Estimated by a model fitted to DFT

Compound & Space group & Case & Theory & Remark & Result \\
\hline
4H-SiC & - & Be$_{\mathrm{i}}$-Ti$_{\mathrm{Si}}$ pair & ML-HSE06 & shallow levels aren't counted & double donor level (+2/+1) above E$_{v}$ 1.86 eV \\
beta-Ga$_{2}$O$_{3}$ & C2/m & P$_{\mathrm{O}}$-C$_{\mathrm{O}}$ pair & ML-predicted HSE06 & shallow levels aren't counted & transition level (+5/+3) above E$_{v}$ 1.12 eV \\
beta-Si$_{3}$N$_{4}$ & P6$_{3}$/m & v$_{\mathrm{N}}$-Nb$_{\mathrm{Si}}$ pair & ML-predicted HSE06 & - & pair binding energy (n-type limit, E$_{F}$ = E$_{c}$, isolated defects minus complex) 2.05 eV \\
alpha-Al2O3 & R-3c & interstitial Be next to interstitial Na & ML-predicted HSE06 & shallow levels aren't counted & transition level (+1/-1) above E$_{v}$ 7.51 eV \\
CdTe & F-43m & vanadium migration by the interstitial mechanism, zinc-blende, charge +2 & surrogate r²SCAN & - & migration barrier 0.99 eV \\
2H-MoS$_{2}$ & - & Re$_{\mathrm{Mo}}$-Re$_{\mathrm{Mo}}$ pair & ML-predicted HSE06 & - & pair binding energy (neutral pair from neutral constituents, isolated defects minus complex) 0.26 eV \\
bixbyite In2O3 & Ia-3 & Cl on O's site next to W on In's site & ML-predicted HSE06 & - & pair binding energy ((Cl$_{\mathrm{O}}$-W$_{\mathrm{In}}$)$^{+2}$ from Cl$_{\mathrm{O}}^{+1}$ + W$_{\mathrm{In}}^{+3}$ + 2 e⁻, isolated defects minus complex) -0.73 eV \\
anatase TiO$_{2}$ & - & vacancy-assisted diffusion of substitutional As on O sites, 1+ charge state & estimated r²SCAN & - & migration barrier 2.19 eV \\